Estimated by a model fitted to DFT

With ML-predicted HSE06, we obtain for Cu on Ti's site next to interstitial Cr in anatase TiO2 [I41/amd] a binding energy (positive if they attract) (Fermi level at mid-gap) of 1.89 eV.
Calculations on the Mo-Sn pair (Mo_Al–Sn_Al) in 2H-aluminium nitride with ML-HSE06 yield a binding energy (positive if they attract) (between neutral defects) of 0.8 eV.
Calculations on Cl on O's site next to Si on Y's site in cubic Y2O3 [Ia-3] with ML-HSE06 yield a binding energy (positive if they attract) (Cl_O(-1) + Si_Y(-2) → Cl_O–Si_Y(-3)) of 1.69 eV.
With ML-predicted HSE06, we obtain for the P-Cr pair (P_W–Cr_i) in 2H-tungsten(IV) selenide a binding energy (positive if they attract) (P_W(-1) + Cr_i(+2) → P_W–Cr_i(+1)) of 1.32 eV.
Calculations on the Be-Si pair (Be_Hf–Si_Hf) in polar orthorhombic hafnium dioxide [Pca21] with ML-HSE06 yield a binding energy (positive if they attract) (Fermi level at the host's own trapped hole's level) of 0.98 eV.
Calculations on the Br-Hf pair (Br_N–Hf_Si) in beta-trisilicon tetranitride with ML-predicted HSE06 yield a binding energy (positive if they attract) (Br_N(0) + Hf_Si(-1) → Br_N–Hf_Si(-1)) of 1.05 eV.
Calculations on the Co-Co pair (Co_i–Co_i) in elemental silicon-I with ML-estimated HSE06 yield a binding energy (positive if they attract) (Co_i(+1) + Co_i(+1) → Co_i–Co_i(+2)) of -0.26 eV.
With estimated HSE06, we obtain for the Mo-F pair (Mo_Al–F_i) in sapphire (aluminium oxide) a binding energy (positive if they attract) (Mo_Al(+3) + F_i(0) → Mo_Al–F_i(+3)) of 0.05 eV.
Calculations on the F-Li pair (F_i–Li_i) in c-boron nitride with surrogate HSE06 yield a binding energy (positive if they attract) (Fermi level at the valence band's top) of 0.02 eV.
With ML-predicted HSE06, we obtain for the Mg-H pair (Mg_Zr–H_i) in zircon-type ZrSiO4 a binding energy (positive if they attract) (Fermi level at the valence band's top) of 0.25 eV.
Calculations on Mg on Sn's site next to interstitial K in alpha-SnO [P4/nmm] with ML-estimated HSE06 yield a binding energy (positive if they attract) (Mg_Sn(-2) + K_i(+1) → Mg_Sn–K_i(-1)) of 0.69 eV.
Calculations on the Ge-Sn pair (Ge_Si–Sn_C) in 3C-carborundum with estimated HSE06 yield a binding energy (positive if they attract) (Ge_Si(0) + Sn_C(0) → Ge_Si–Sn_C(0)) of -0.19 eV.